# Learned estimates of DFT results for known or invented materials (not simulated directly)

GaNb/a-ZrO2 gate stack by ML-DFT-r2SCAN (remark: a learned potential made the glass) -> unrelaxed work of separation 1.29 J m⁻²
NbN(100)/single-layer SnSe2 junction by ML-r2SCAN+rVV10 with HSE06 band edges (remark: this method failed a lab check) -> φBn 0.02 eV
SrO(110) with a V(110) overlayer by ML-r2SCAN+rVV10 with HSE06 band edges -> φBn 0.50 eV
C15H12I2O3 (space group P-1) by ML-r2SCAN+rVV10 -> estimated E_gap 2.75 eV
AlAsSb (50% Sb)/GaAs0.8125P0.0625Sb0.125, (001) orientation, at the in-plane lattice constant of InAs0.5625P0.4375 by ML-HSE06 + SOC (remark: this method failed a lab check) -> valence band step from the second layer to the first layer -0.40 eV
CuNi3O8 (space group P2_1/c) by ML-DFT-HSE06 -> estimated E_gap 0.11 eV
Al4In3Rh(110) surface (space group Im-3m) by ML-DFT-r2SCAN -> γ_surf 0.52 J m⁻²
amorphous Sb37Ga5Se22Te36 by ML-r2SCAN+rVV10 (remark: a learned potential made the glass) -> density 5.57 g/cm³
Cr3Sn2V (space group P4mm) by ML-DFT-r2SCAN -> ΔEf 0.06 eV atom⁻¹
Fr2K6NiP8Pd3 (space group P-1) by ML-r2SCAN+rVV10 -> valence-band hole effective mass 2.46 m_0
Cr5Hf2RhSi (space group Pba2) by ML-DFT-r2SCAN -> shear modulus G 89 GPa
Mn2Nb3O12V(010) surface (space group Pc) by ML-r2SCAN+U -> γ_surf 0.91 J m⁻²
CuFeSc2O5 (space group P-6m2) by ML-r2SCAN+U -> shear modulus G 54 GPa
GaAsSb (50% Sb)/AlAsP (31.25% P), (001) orientation, at the in-plane lattice constant of GaAs by ML-HSE06 + SOC (remark: this method failed a lab check) -> conduction band step from the first layer to the second layer -0.27 eV
crystalline Ag3Ti/a-Al2O3 gate stack, with 4.5 O/nm² at the interface by ML-DFT-r2SCAN (remark: a learned potential made the glass; this method failed a lab check) -> effective work function 4.72 eV
Ag13Si12Te10 (space group R-3m) by ML-r2SCAN+D4 -> estimated E_gap 0.00 eV
GdScO3(100) [Pnma] deposited on Ba2TiO4(001) [P2_1/c] by ML-r2SCAN+rVV10 (remark: this method failed a lab check) -> separation work 1.17 J m⁻²
ScZr3(010) surface (space group Cmcm) by ML-DFT-r2SCAN -> work function Φ 3.44 eV
HfPd6Sc (space group P4/mmm) by ML-DFT-r2SCAN -> shear modulus G 83 GPa
Rb2KSbBr6 (space group Fm-3m) by ML-r2SCAN+rVV10 -> bulk modulus K 17.5 GPa
Cu3Ge(001) [Pmmn]/BaCu2Se2(100) [Pnma] interface by ML-r2SCAN+rVV10 with HSE06 band edges (remark: this method failed a lab check) -> φBn 1.07 eV
F6LiRb2Ti (space group Immm) by ML-DFT-HSE06 -> estimated E_gap 3.25 eV
Ni2P/BP(001) by ML-DFT-r2SCAN -> interfacial energy per unit area (γ_int) 1.06 J m⁻²
YPO4(100) with a Zn(0001) overlayer by ML-r2SCAN+rVV10 with HSE06 band edges -> φBn 3.29 eV
Cu7LiMo7S16W (space group P1) by ML-r2SCAN+rVV10 -> effective mass of electrons 3.4 m_0
half-Heusler AlGeLi, Sb_Ge center by ML-r2SCAN with HSE06 band edges (remark: further charges may be stable) -> (0/-) level relative to the valence band maximum 0.70 eV
CaCoN3 (space group C2/m) by ML-DFT-r2SCAN -> effective mass of electrons 3.5 m_0
glassy B24.2Ba19.8O56 by ML-r2SCAN with HSE06's shift (remark: a learned potential made the glass; this method failed a lab check) -> estimated Tauc gap 5.75 eV
amorphous SiO2/HfO2 with an oxide layer of Ge by ML-DFT-r2SCAN (remark: a learned potential made the glass; this method failed a lab check; the HfO2 is largely crystalline) -> threshold voltage shift ΔVth -0.060 V
GdO3Tb (space group R3m) by ML-HSE06+D3 -> ΔEf -3.66 eV atom⁻¹
BaBiLiS3 (space group Pnma) by ML-DFT-r2SCAN -> ΔEf -1.41 eV atom⁻¹
In0.375Al0.4375Ga0.1875P/Al0.375Ga0.625As0.25P0.75, (001) orientation, at the in-plane lattice constant of GaAs by ML-HSE06 + SOC (remark: this method failed a lab check) -> conduction band step from the first layer to the second layer -0.06 eV